Compound, Space group, Case, Functional, Remark, Result
iridium(001) deposited on Al-terminated 211 MAX-type vanadium aluminum carbide (0001), -, -, ML-r2SCAN+rVV10, this method failed a lab check, θc 50 °
C₁₄H₉O₁₀Y₂Lu, "P-1, no. 2", -, ML-r2SCAN+rVV10 shifted to the HSE06 gap, -, long-wavelength Δn 0.263
Te₅Rh₂Pt, "I4/mcm, no. 140", -, ML-r2SCAN, -, ε2^inter(0.5 eV) 60
Mn₄Al₂TePd₁₅, "P2/m, no. 10", -, ML-r2SCAN, -, cohesion energy 4.32 eV/atom
Sr₂₃PbNb₄O₃₂, "Cm, no. 8", absolute temperature 300 K, ML-r2SCAN, -, c-axis lattice thermal conductivity 2.00 W/(m·K)
HfZr₆Rh₂, "C2/m, no. 12", -, ML-r2SCAN, -, universal anisotropy index A^U 0.285
Ca₂AuGa₇, "P4mm, no. 99", (211) surface plane, ML-r2SCAN, -, direction-averaged surface stress (tensile positive) 1.65 N/m
Mg₂BeO₃, "Pmn2₁, no. 31", O self-interstitial (Oᵢ), ML-HSE06, further charges may be stable, donor level (+/0) below Ec 5.47 eV
Ga₉AlCu₂, "P4/mmm, no. 123", -, ML-r2SCAN, -, net magnetic moment μ 0.000 μB/atom
ZrB₆, "Pm-3m, no. 221", -, ML-r2SCAN, -, ε2 at 633 nm 2.8
BaZrTeO₆, "P-31c, no. 163", -, ML-r2SCAN shifted to the HSE06 gap, -, n∞ 1.81
Sr₃Sn₄Ge₄, "C2/m, no. 12", -, ML-r2SCAN, -, elastic modulus c44 24.7 GPa